| Crystal | Space group | Case | Method | Result |
|---|---|---|---|---|
| Ba₂Hf₃Mg₆Zr₃O₂₆ | R3 | at 300 K | ML-r2SCAN | κ_L (isotopically pure) 4 W/(m·K) |
| Y₄Sc₆Zn₆Cu₄O₂₅ | Cm | neutral Sc monovacancy, Sc-rich | ML-r2SCAN | E_form 11.7 eV |
| vanadium (V) | Pm3̄n | Fe in dilute solid solution | ML-r2SCAN | solution energy referenced to the solute's elemental chemical potential -0.2 eV |
| Mg₂TiTe₂PdO₁₂ | P1̄ | at 300 K | ML-r2SCAN | κ_L (isotopically pure) 9 W/(m·K) |